Rough figures, taken from calculations and perturbed at random

BN, Si_int in charge state 0, zinc-blende; approximate r2SCAN (remark: At the highest saddle the closed shell isn't the lowest electronic state); energy barrier for diffusion (excluding formation) (in all three dimensions) 6.17 eV
bixbyite In2O3, Be on interstitial sites, q = +2; approximate HSE06; migration energy (in all three dimensions) 1.5 eV
GaSb in F-43m, vanadium migration by the interstitial mechanism, zinc-blende, charge +2, unpaired electrons: 3; approximate r²SCAN; migration barrier in all three dimensions 1.01 eV
Si, W_i with charge +1, diamond-cubic, unpaired electrons: 1; approximate r2SCAN (remark: If the spin changes on the way, to 3 unpaired electrons, the barrier in r2SCAN could be as low as 2.05 eV; If the spin changes on the way, to 3 unpaired electrons, the barrier in HSE06 could be as low as 1.92 eV); migration barrier (in all three dimensions) 2.05 eV
GaAs in F-43m, Mg interstitial, q = +2, zinc-blende; approximate r2SCAN; migration barrier (in all three dimensions) 0.5 eV
MgO in Fm-3m, Ga on the Mg site paired with a Mg vacancy carrying total charge -1, rock-salt; approximate HSE06; migration barrier (in all three dimensions) 1.92 eV
HfO2, interstitial P atoms, q = -1, polar orthorhombic; approximate r2SCAN; migration enthalpy (along [1 0 0]) 0.51 eV
wurtzite BeO, H_i(-1); approximate r2SCAN; hopping barrier for long-range diffusion (within the (0 0 1) plane) 1.23 eV
rhombohedral LiTaO3, As interstitial carrying total charge +3; approximate r2SCAN; hopping barrier for long-range diffusion (in all three dimensions) 2.37 eV
TiSi2 in Fddd, vacancy-mediated germanium diffusion, C54, on Ti's site, paired with a vacancy of Ti; approximate r2SCAN; hopping barrier for long-range diffusion (along [1 0 -1]) 3.1 eV
zinc-blende InP, Si on In moving with a neighbouring V_In, q = -2; approximate r2SCAN; migration barrier (in all three dimensions) 2.49 eV
germanium, mobile interstitial Cl in charge state +1; approximate r2SCAN; kinetic barrier to long-range diffusion (in all three dimensions) 1.89 eV
SiC in F-43m, vacancy-mediated S_Si (V_Si partner) carrying total charge 0, 3C, unpaired electrons: 2; approximate r2SCAN; kinetic barrier to long-range diffusion (in all three dimensions) 4.83 eV
CaF2, +1 state of Al interstitial, fluorite-type; approximate HSE06; long-range migration barrier (in all three dimensions) 1.17 eV
SiGe in F-43m, Zr migration by the interstitial mechanism, ordered zinc-blende, charge +1, unpaired electrons: 3; approximate r2SCAN (remark: If the spin changes on the way, to 1 unpaired electrons, the barrier in r2SCAN could be as low as 1.99 eV; If the spin changes on the way, to 1 unpaired electrons, the barrier in HSE06 could be as low as 2.05 eV); activation energy for migration (in all three dimensions) 1.97 eV
garnet Y3Al5O12, interstitial Zr with charge +4; approximate r2SCAN (remark: In r2SCAN a form with the displaced host atom further from the guest, or the host further rearranged, lies up to 0.2 eV below the lowest compact form); diffusion barrier (in all three dimensions) 1.62 eV
AlAs, Fe_Al–V_Al pair, q = -3, zinc-blende, unpaired electrons: 5; approximate r2SCAN; long-range migration barrier (in all three dimensions) 1.23 eV
NiSi, Ru_Ni with a neighbouring V_Ni, orthorhombic; approximate r2SCAN; migration barrier (along [1 0 0]) 3.47 eV
Ga2O3, Br_int, q = +1, β-phase; approximate r2SCAN; energy barrier for diffusion (excluding formation) (along [0 1 0]) 0.23 eV
rutile GeO2, Zn atom at an interstitial site [+2]; approximate r2SCAN; migration barrier (along [0 0 1]) 0.77 eV
TiO2 in P42/mnm, interstitially diffusing F in the -1 charge state, rutile; approximate r2SCAN (remark: In r2SCAN a form with the displaced host atom further from the guest, or the host further rearranged, lies up to 0.2 eV below the lowest compact form); migration barrier (along [0 0 1]) 0.62 eV
MoS2 in P63/mmc, Cl substituting S and migrating via a S vacancy with charge +1, bulk 2H; approximate r2SCAN (remark: In r2SCAN, at the highest saddle, a mostly empty level lies below the host's valence edge, so the defect may not quite hold this charge there); rate-limiting migration barrier (within the (0 0 1) plane) 2.85 eV
YOF in R-3m, migration of interstitial Be, rhombohedral, charge +2; approximate r2SCAN; kinetic barrier to long-range diffusion (within the (0 0 1) plane) 1.23 eV
litharge-type SnO, interstitially diffusing W in charge state +3, unpaired electrons: 1; approximate r2SCAN (remark: r2SCAN's barrier changed by +0.41 eV from the smaller supercell to the larger, so it may not be converged in the cell's size); migration enthalpy (within the (0 0 1) plane) 2.3 eV